These calculated values have been blurred a little, so none is exact

approximate HSE06 run on monoclinic HfO2 in P21/c, Hf vacancy beside Si at a Hf site (remark: the host may rearrange around Si_Hf–v_Hf(0); Si_Hf–v_Hf can rearrange into a lower defect) finished: position of the 0/-3 level above the VBM = 1.3 eV